Crystal; Symmetry; Case; Method; Remark; Result
ordered Sn₀.₅Ge₀.₅Te; Cc, #9; -; ML-DFT-r2SCAN; -; r2SCAN-calculated ε_inf 30.1
Be-doped Cu at 800 K; -; -; ML-DFT-r2SCAN; -; free energy change per solute atom on segregation from the bulk to grain boundaries -0.40 eV
elemental tin; P6₃/mmc, #194; isolated Sb impurity; ML-DFT-r2SCAN; -; heat of solution with respect to the pure elemental solute 0.19 eV
Tm₆NpO₁₂; R-3, #148; -; ML-DFT-HSE06; -; ion-clamped dielectric constant 3.93
GeSeS(001) slab; C2/m, #12; from the bulk band edges; ML-r²SCAN+rVV10; -; valence band maximum below the vacuum level 6.02 eV
Na₃In₃SnO₈; R-3m, #166; -; ML-DFT-r2SCAN; -; hole effective mass m_p* 3.8 mₑ
K₂Re₃S₆; C2/c, #15; Re_{K} center; ML-r²SCAN+rVV10 with HSE06 band edges; further charges may be stable; (0/−1) level relative to the valence band maximum 1.58 eV
rubidium tantalate; C2/m, #12; W_{Ta} center; ML-DD-RSH-CAM; further charges may be stable; (+1/0) level relative to the valence band maximum 4.67 eV
Ca2Ag3AlBi4; P-4m2; -; ML-r²SCAN+rVV10; -; ω_p 4.49 eV
CaScMg₁₄; Cm, #8; -; ML-DFT-r2SCAN; -; estimated band gap 0.00 eV
RbLiTiF6; P21/c; F vacancy; ML-r²SCAN with HSE06 band edges; further charges may be stable; (+1/0) level relative to the valence band maximum 5.59 eV
CuPd5Se8; F-43m; (100) surface; ML-DFT-r2SCAN; -; work function 5.33 eV
Fm-3m LaTe(100) on P63/mmc BaAgSb(10-10); -; -; ML-r²SCAN+rVV10; this method failed a lab check; work per unit area to separate the interface into two free surfaces 0.69 J/m²
amorphous Dy0.8Al0.2O1.5 on GaN; -; -; ML-r²SCAN with hybrid band edges; "a learned potential made the glass; this method failed a lab check; 4f levels left out"; ΔE_c (Dy₀.₈Al₀.₂O₁.₅ minus GaN) 1.53 eV
RbP₃Te₄; P2/m, #10; -; ML-DFT-HSE06; -; estimated band gap 1.34 eV
GaTeBr; Pnnm; Mn on Ga's site; ML-DFT-HSE06; further charges may be stable; (+1/0) level relative to the valence band maximum 0.01 eV
Sr₆N₃Br₂Cl; Pc, #7; -; ML-DFT-r2SCAN; -; shear modulus μ 26.8 GPa
Mg₀.₈₁₂₅Zn₀.₁₈₇₅S/MgSe₀.₇₅S₀.₂₅, (110) orientation, at the in-plane lattice constant of InP; -; -; ML-HSE06+SOC; this method failed a lab check; VBM of Zn₀.₁₈₇₅Mg₀.₈₁₂₅S relative to MgS₀.₂₅Se₀.₇₅ -0.21 eV
Mg-doped Ti at 500 K; -; -; ML-DFT-r2SCAN; -; free energy change per solute atom on segregation from the bulk to grain boundaries -0.17 eV
Ti₃VN₄; Pm-3m, #221; -; ML-DFT-r2SCAN; -; estimated band gap 0.00 eV
Cd₃Se₂S; Cc, #9; Li_{Cd} center, growth conditions giving the lowest defect formation energy; ML-r²SCAN+rVV10 with HSE06 band edges; further charges may be stable; midgap formation energy 0.44 eV
ZrWC₂(001) slab; Pnma, #62; -; ML-DFT-PBEsol; -; surface energy per unit area 2.48 J/m²
Cs₂PtCl₆(100) [Fm-3m]/SiO₂(100) [P4₁2₁2] heterostructure; -; -; ML-r²SCAN+rVV10 with HSE06 band edges; -; VBM of Cs₂PtCl₆ relative to SiO₂ 2.12 eV
Hg0.5625Zn0.4375S0.6875Te0.3125/AlAs0.3125P0.6875 on InP(001); -; -; ML-HSE06+SOC; this method failed a lab check; VBM of Hg₀.₅₆₂₅Zn₀.₄₃₇₅S₀.₆₈₇₅Te₀.₃₁₂₅ relative to AlAs₀.₃₁₂₅P₀.₆₈₇₅ 0.15 eV
Zn₂Al₃; I4/mmm, #139; -; ML-vdW-DF-cx; -; ΔE_f 0.01 eV per atom
N₄As₂F₁₂; P2₁/c, #14; -; ML-DD-r²SCANH; -; estimated band gap 9.47 eV
CoInSe₂; I-42d, #122; interstitial Co diffusion, path: the easiest; ML-r²SCAN on a learned potential's paths; -; migration energy 0.60 eV
Fe(110) contact to single-layer InSe; -; -; ML-r²SCAN+rVV10; -; work of adhesion W_adh for rigid separation 2.31 J/m²
Ca2Nb2O7; Imma; -; ML-DFT-r2SCAN; -; shear modulus μ 94 GPa
YBi₃Te₆; P1, #1; neutral V_{Te} center, Te-rich limit; ML-r²SCAN+rVV10; -; energy of formation 1.66 eV
MgBr₂(0001) [P-3m1]/InP(111)A [F-43m] heterostructure, coincidence cell 3; -; -; ML-r²SCAN+rVV10 with HSE06 band edges; -; VBM of MgBr₂ relative to InP -3.45 eV
ordered Nb₀.₅Ta₀.₅Cr₂; Immm, #71; -; ML-DFT-r2SCAN; -; ΔE_f 0.15 eV per atom